| Compound | Space group | Theory | Absorption of a small sphere in water (700 to 1350 nm) [μm²/μm³] |
|---|---|---|---|
| Y6Ni2Zn | P-1 | ML-r2SCAN | 5.60 |
| Sr<sub>8</sub>Ti<sub>3</sub>Cu | R-3m | ML-r²SCAN+rVV10 | 7.64 |
| Sc<sub>19</sub>Zr<sub>8</sub>N<sub>26</sub> | Fm-3m | ML-r2SCAN | 26.2 |
| TiAg<sub>9</sub>Bi<sub>2</sub> | P4/mmm | ML-r2SCAN | 3.65 |
| Ta<sub>2</sub>GaIr<sub>4</sub>W | P1 | ML-r2SCAN | 4.02 |
| PdCu<sub>2</sub>Bi<sub>8</sub> | Imm2 | ML-r2SCAN | 3.04 |
| Sc<sub>3</sub>NiGa<sub>3</sub> | C2/m | ML-r2SCAN | 6.09 |
| YRuGe | Pnma | ML-r2SCAN | 5.55 |
| Al<sub>2</sub>ZnFe<sub>7</sub>Pt<sub>2</sub> | Amm2 | ML-r2SCAN | 4.81 |
| Ba<sub>2</sub>Pd<sub>6</sub>AuTa | C2/m | ML-r2SCAN | 5.02 |
| Y<sub>3</sub>Cu<sub>4</sub>Sn<sub>4</sub> | Immm | ML-r2SCAN | 5.29 |
| SmY<sub>3</sub>As<sub>8</sub> | Cmme | ML-r2SCAN | 4.94 |